hexagonal technetium [P6_3/mmc], dilute Sn impurity
functional: ML-r²SCAN
solution enthalpy referenced to the pure solute element: 0.32 eV

monoclinic SbSF [P2_1/m], F-site O
functional: ML-r2SCAN+rVV10 with HSE06 band edges
remark: further charges may be stable
(-/0) thermodynamic transition level above the valence band edge: 0.38 eV

MgTiO3 (10−14) (ilmenite type) covered by Au (111)
functional: ML-r2SCAN+rVV10 with HSE06 band edges
electron injection barrier: 1.78 eV

(01-18)-oriented rhombohedral Zn3Co2 surface [R-3m]
functional: ML-r²SCAN
vacuum work function: 4.48 eV

(010)-oriented monoclinic ScZrCu2Ir3 surface [P2_1/m]
functional: ML-r²SCAN
vacuum work function: 4.40 eV

a-W0.64H0.36 (density 1.881 g/cm³)
functional: ML-r2SCAN+rVV10
remark: a learned potential made the glass
E: 192 GPa

orthorhombic GeS (001) with a cubic PdCu3 (110) overlayer
functional: ML-r2SCAN+rVV10
remark: this method failed a lab check
work of separation W_sep: 1.73 J/m2

BaP2F12 [P-1], interstitial F
functional: ML-r2SCAN+rVV10 with HSE06 band edges
remark: further charges may be stable
(0/+) thermodynamic transition level above the valence band edge: 1.34 eV

crystalline MoCdC2 on amorphous SiO2
functional: ML-r²SCAN
remark: a learned potential made the glass
ideal work of separation with unrelaxed surfaces: 0.70 J/m2

largely disordered NiTa on amorphous HfO2
functional: ML-r²SCAN
remark: a learned potential made the glass
ideal work of separation with unrelaxed surfaces: 3.52 J/m2

tetragonal CsLa9Ir4O24 [I4/m]
functional: ML-r²SCAN
effective mass of electrons: 9.1 m0

a-B0.53Si0.3Ti0.17O1.74
functional: ML-r2SCAN with HSE06's shift
remark: a learned potential made the glass; this method failed a lab check
estimated Tauc bandgap Eg: 4.94 eV

Al0.5625Ga0.4375As0.9375P0.0625/Ge0.875Sn0.125 on GaAs(001)
functional: ML-HSE06 with spin–orbit coupling
remark: this method failed a lab check
VBO (Al0.5625Ga0.4375As0.9375P0.0625 − Ge0.875Sn0.125): -1.22 eV

β-Al0.25In0.5Ga1.25O3/β-(AlxIn1−x)2O3 (x = 0.75) heterojunction (substrate: β-Ga2O3(001))
functional: an ML model of a dielectric-dependent hybrid with spin–orbit coupling
remark: this method failed a lab check
CBO (β-Al1.5In0.5O3 − β-Al0.25In0.5Ga1.25O3): 0.99 eV

I4/m Nb5Se4(100) on R-3c LaAlO3(01-12), fit 3
functional: ML-r2SCAN+rVV10 with HSE06 band edges
remark: this method failed a lab check
electron injection barrier: 2.25 eV

CdTi5O11 [Pnma], (100) surface, from the bulk band edges
functional: ML-r²SCAN
IP: 7.18 eV

a-P0.37Si0.32Sr0.22Al0.09O1.92
functional: ML-r²SCAN
remark: a learned potential made the glass
total dielectric constant (electronic + ionic): 6.10

(100)-oriented monoclinic OsSbS surface [P2_1/c]
functional: ML-RPBE
RPBE adsorption energy of H: -0.38 eV

orthorhombic YbGeCu2 [Cmcm]
functional: ML-PBEsol with spin–orbit coupling
electron-phonon resistivity at 300 K: 18.1 μΩ cm

bütschliite K2Ca(CO3)2
functional: ML-r²SCAN
effective mass of electrons: 0.85 m0

(001)-oriented tetragonal Mg4Pd5Sn surface [P4/mmm]
functional: ML-r²SCAN
surface energy: 1.08 J/m2

orthorhombic RbIOF4 [Pnma]
functional: ML-r²SCAN
remark: without LO-TO splitting
highest phonon wavenumber at q = 0 (without LO–TO splitting): 862 cm^-1

orthorhombic Sc3Au9Zn2 [Immm]
functional: ML-r²SCAN
modulus of elasticity in shear: 28.2 GPa

cubic K2SnCl6 (110)/orthorhombic CsO (011)
functional: ML-r2SCAN+rVV10 with HSE06 band edges
VBO (K2SnCl6 − CsO): -2.91 eV